Estimates, from a fitted model

Columns: ML-estimated heat of formation [eV/atom]; ML-estimated thermal conductivity [W/mK]; ML-estimated θ_D [K]; ML-estimated volume per atom V₀ [Å³ per atom]
Mn₃S₂ -0.68 4.1 350 15.71
TiFe2Ge -0.46 20 570 12.18
Te₄N₉ 0.67 4.8 200 19.07
Ba₂N₇Cl (#11) -0.62 2.2 250 18.30
S3SmSe4 -0.66 1.0 180 25.5
Cu₀.₂Ni₀.₈AsH₄O₅.₅ -1.2 3.1 450 9.38
V₂CoTe₄ -0.42 2.0 200 22.0
Sm2Ge2O7 -2.9 2.6 440 13.20
Al₂CuNi -0.45 80 460 12.69
Al₂Ni(VO₄)₂ -2.7 2.9 610 10.44